interface of GaP with In₀.₃₇₅Al₀.₃₁₂₅Ga₀.₃₁₂₅P on GaP(001)
functional: ML-HSE06 with spin–orbit coupling
remark: this method failed a lab check
valence band offset ΔE_v (positive if lower in In₀.₃₇₅Al₀.₃₁₂₅Ga₀.₃₁₂₅P): 0.01 eV

interface of In₀.₁₈₇₅Ga₀.₈₁₂₅As₀.₅₆₂₅P₀.₄₃₇₅ with ZnS₀.₅Se₀.₅ on ZnSe₀.₇₅Te₀.₂₅(110)
functional: ML-HSE06 with spin–orbit coupling
remark: this method failed a lab check
valence band offset ΔE_v (positive if lower in ZnS₀.₅Se₀.₅): 0.95 eV

interface of In₀.₁₂₅Ga₀.₈₇₅As₀.₈₁₂₅Sb₀.₁₈₇₅ with GaAs₀.₅₆₂₅Sb₀.₄₃₇₅ on In₀.₃₇₅Al₀.₃₁₂₅Ga₀.₃₁₂₅As(001)
functional: ML-HSE06 with spin–orbit coupling
remark: this method failed a lab check
valence band offset ΔE_v (positive if lower in GaAs₀.₅₆₂₅Sb₀.₄₃₇₅): -0.17 eV

interface of InAs₀.₄₃₇₅P₀.₅₆₂₅ with In₀.₆₈₇₅Al₀.₁₈₇₅Ga₀.₁₂₅P on InP(001)
functional: ML-HSE06 with spin–orbit coupling
remark: this method failed a lab check
valence band offset ΔE_v (positive if lower in In₀.₆₈₇₅Al₀.₁₈₇₅Ga₀.₁₂₅P): 0.27 eV